Ge₇SiO₁₆ (space group Cmmm)
functional: ML-r2SCAN meta-GGA
m_h*: 1.44 m_e

Nb₂RuPdSn₂ (space group P3m1)
functional: ML-r2SCAN meta-GGA
m_h*: 1.06 m_e

CaGa2SiO6 (space group P-1)
functional: ML-r2SCAN meta-GGA
m_h*: 5.7 m_e

RaSnO₃ (space group R3̄m)
functional: ML-r2SCAN meta-GGA
m_h*: 2.62 m_e

La₁₁V₄O₂₆ (space group P1̄)
functional: ML-HSE06 hybrid DFT
m_h*: 18.7 m_e

Hg2Rh2Au2Se3O14 (space group R3m)
functional: ML-r2SCAN meta-GGA
m_h*: 4.5 m_e

CsLi₂NdAs₂ (space group P3̄m1)
functional: ML-r2SCAN meta-GGA
m_h*: 0.44 m_e

Sr4ScVO8 (space group P21/c)
functional: ML-r2SCAN meta-GGA
m_h*: 4.5 m_e

yttrium sesquibromide (Y₂Br₃) (space group C2/m)
functional: ML-r²SCAN+rVV10
m_h*: 5.6 m_e

Zn2MoO5 (space group Cmcm)
functional: ML-r²SCAN+U
m_h*: 1.69 m_e

Cs2NiTe3 (space group P42/mnm)
functional: ML-r²SCAN+rVV10
m_h*: 2.88 m_e

Co₃MnSe₄ (space group P4̄m2)
functional: ML-r²SCAN+rVV10
m_h*: 2.19 m_e

Y8Cu7AgSe14S2 (space group C2/c)
functional: ML-r2SCAN meta-GGA
m_h*: 0.99 m_e

Sr₂CuVO₆ (space group Fm3̄m)
functional: ML-r2SCAN meta-GGA
m_h*: 1.20 m_e

potassium phthalimide (C₈H₄KNO₂) (space group P2₁/c)
functional: ML-r²SCAN+rVV10
m_h*: 8.7 m_e

Co₄SnSe₈ (space group F4̄3m)
functional: ML-r2SCAN meta-GGA
m_h*: 2.92 m_e

Ca₅Mg₅Te₈SeS (space group P2₁)
functional: ML-r²SCAN+rVV10
m_h*: 0.84 m_e

RbNb₂Tl₂SbSe₁₁ (space group P1)
functional: ML-r²SCAN+rVV10
m_h*: 1.75 m_e

K₃TaSe₄ (space group Pnma)
functional: ML-r²SCAN+rVV10
m_h*: 2.03 m_e

HfO(OH) (space group P2₁/m)
functional: ML-r2SCAN meta-GGA
m_h*: 1.63 m_e

PrYMg₂O₆ (space group P3₁)
functional: ML-r2SCAN meta-GGA
m_h*: 4.2 m_e

Rb3MgCl5 (space group C2/c)
functional: ML-r²SCAN+rVV10
m_h*: 7.8 m_e

CaSi₆N₈ (space group Imm2)
functional: ML-r2SCAN meta-GGA
m_h*: 1.90 m_e

CsGaCrCl₆ (space group Imma)
functional: ML-r²SCAN+U
m_h*: 6.8 m_e